1. tetragonal Cu2CdSiTe4(001)/orthorhombic LaYO3(100): ML-r²SCAN+rVV10 with HSE06 band edges ΔEv (Cu2CdSiTe4 relative to LaYO3) 2.5 eV
2. I41/amd TiO2(112) on R-3 Ba2BiSbO6(11-20): ML-r²SCAN+rVV10 with HSE06 band edges ΔEv (TiO2 relative to Ba2BiSbO6) -1.6 eV
3. rhombohedral CaGa2As2(10-14)/cubic PbS(100): ML-r²SCAN+rVV10 with HSE06 band edges ΔEv (CaGa2As2 relative to PbS) 1.4 eV
4. tetragonal CuAlS2(103)/tetragonal SnO2(100), coincidence cell 2: ML-r²SCAN+rVV10 with HSE06 band edges ΔEv (CuAlS2 relative to SnO2) 2.7 eV
5. I41/a SrWO4(001) on Cm ScAl3N4(010) [wurtzite (11-20)]: ML-r²SCAN+rVV10 with HSE06 band edges ΔEv (SrWO4 relative to ScAl3N4) -1.9 eV
6. monoclinic AlGa3N4(010) [wurtzite (11-20)]/cubic CdTe(110): ML-r²SCAN+rVV10 with HSE06 band edges ΔEv (AlGa3N4 relative to CdTe) -1.2 eV
7. trigonal HfS2(0001)/α-B6O(10-11): ML-r²SCAN+rVV10 with HSE06 band edges ΔEv (HfS2 relative to B6O) 0.1 eV
8. orthorhombic ScAlN2(110) [wurtzite (10-10)]/monoclinic Nb2O5(111): ML-r²SCAN+rVV10 with HSE06 band edges ΔEv (ScAlN2 relative to Nb2O5) 1.9 eV
9. tetragonal LiOH(001)/monoclinic BiVO4(010): ML-r²SCAN+rVV10 with HSE06 band edges ΔEv (LiOH relative to BiVO4) 0.4 eV
10. F-43m InAs(110) on Amm2 BaTiO3(010): ML-r²SCAN+rVV10 with HSE06 band edges ΔEv (InAs relative to BaTiO3) 3.0 eV
11. orthorhombic Pb3O4(110)/orthorhombic CsPbBr3(010): ML-r²SCAN+rVV10 with HSE06 band edges ΔEv (Pb3O4 relative to CsPbBr3) -0.9 eV
12. trigonal Nd2O2S(01-11)/triclinic Ca2V2O7(001): ML-r²SCAN+rVV10 with HSE06 band edges (remark: 4f levels left out) ΔEv (Nd2O2S relative to Ca2V2O7) 2.0 eV
13. rhombohedral Ga2O3(01-12)/cubic ZrO2(110): ML-r²SCAN+rVV10 with HSE06 band edges ΔEv (Ga2O3 relative to ZrO2) -0.5 eV
14. rhombohedral MgTiO3(0001)/trigonal Mg3Nb6O11(0001): ML-r²SCAN+rVV10 with HSE06 band edges ΔEv (MgTiO3 relative to Mg3Nb6O11) -4.2 eV
15. cubic RuS2(100)/hexagonal MoSe2(0001): ML-r²SCAN+rVV10 with HSE06 band edges ΔEv (RuS2 relative to MoSe2) -0.6 eV
16. cubic TlBr(110)/monoclinic Zn3Mo2O9(001): ML-r²SCAN+rVV10 with HSE06 band edges ΔEv (TlBr relative to Zn3Mo2O9) 1.3 eV